Surrogate-model predictions

We ran ML-HSE06 on C migration by the vacancy mechanism in ZnO in P63mc (wurtzite, on Zn's site, paired with a vacancy of Zn, charge -2) and found that its energy barrier for diffusion (excluding formation) is 2.61 eV.
When interstitial Co diffusion in InGaAs2 in P-4m2 (ordered zinc-blende, charge +2) is calculated with ML-estimated HSE06, the hopping barrier for long-range diffusion is 0.5 eV.